a-Ge$_{0.43}$Ca$_{0.3}$Y$_{0.27}$O$_{0.917}$N$_{0.432}$
functional: ML-r2SCAN meta-GGA
remark: a learned potential made the glass
formation energy per atom (ΔE$_{f}$): -2.3 eV atom⁻¹

a-Sb$_{10}$Te$_{90}$
functional: ML-r2SCAN+D3
remark: a learned potential made the glass
formation energy per atom (ΔE$_{f}$): 0.1 eV atom⁻¹

amorphous Ge26Si11Se63
functional: ML-r2SCAN+D3
remark: a learned potential made the glass
formation energy per atom (ΔE$_{f}$): -0.2 eV atom⁻¹

a-Si$_{0.68}$Y$_{0.21}$Al$_{0.11}$O$_{1.099}$N$_{0.494}$
functional: ML-r2SCAN meta-GGA
remark: a learned potential made the glass
formation energy per atom (ΔE$_{f}$): -2.5 eV atom⁻¹

amorphous Si82Ti18 oxynitride with 11% N
functional: ML-r2SCAN meta-GGA
remark: a learned potential made the glass
formation energy per atom (ΔE$_{f}$): -2.7 eV atom⁻¹

a-Ge$_{40}$Si$_{4}$Te$_{36}$Se$_{20}$
functional: ML-r2SCAN+D3
remark: a learned potential made the glass
formation energy per atom (ΔE$_{f}$): 0.0 eV atom⁻¹

a-Y$_{0.62}$Si$_{0.35}$Ta$_{0.03}$O$_{0.981}$N$_{0.483}$
functional: ML-r2SCAN meta-GGA
remark: a learned potential made the glass
formation energy per atom (ΔE$_{f}$): -2.8 eV atom⁻¹

a-Si$_{28}$O$_{29}$Ga$_{3}$Se$_{40}$
functional: ML-r2SCAN+D3
remark: a learned potential made the glass
formation energy per atom (ΔE$_{f}$): -1.3 eV atom⁻¹

amorphous Si51Mg46Nb3 oxide
functional: ML-r2SCAN meta-GGA
remark: a learned potential made the glass
formation energy per atom (ΔE$_{f}$): -2.9 eV atom⁻¹

a-As$_{24}$S$_{16}$Te$_{60}$
functional: ML-r2SCAN+D3
remark: a learned potential made the glass
formation energy per atom (ΔE$_{f}$): 0.1 eV atom⁻¹

amorphous 48.1La$_{2}$O$_{3}$–45.9SiO$_{2}$–5.9TiO$_{2}$ (mol%)
functional: ML-r2SCAN meta-GGA
remark: a learned potential made the glass
formation energy per atom (ΔE$_{f}$): -3.5 eV atom⁻¹

amorphous Sr54Ta25Sc21 oxide
functional: ML-r2SCAN meta-GGA
remark: a learned potential made the glass
formation energy per atom (ΔE$_{f}$): -3.2 eV atom⁻¹